Estimates, from a fitted model

# ML-estimated formation enthalpy [eV/atom]; ML-estimated bulk modulus [gigapascals]
DyGa₅ -0.39 72
V₄Pb 0.02 146
InClO -1.70 37.2
AgInCl₄ -1.11 18.6
lithium pertechnetate -1.70 28.4
B₀.₁₄Te₀.₈₆ [P-4m2] 0.04 23.0
Sn₃Ir₂ -0.35 142
NiPt₂ -0.07 247
Ni₄SnO -0.47 168
Er₃Al₄ -0.51 79
Y₃Cu₄ [R-3] -0.28 72
CoFO [Pmmn] -1.60 75
AlVS₄ -0.97 24.1
In₄AlS₈ -0.87 54
BiS₀.₉Se₀.₁I -0.40 23.6
copper(III) fluoride -1.59 29.4
RbIF₄ -2.00 16.6
Mg₃Ni₂ -0.13 75
GeSe₃ -0.23 15.6
EuScRh₆ -0.47 166
GaNi₂ -0.36 174
PdCr₃ 0.03 190
Pr₂RuO₅ -2.81 150
Rb₃WNO₃ -1.78 27.7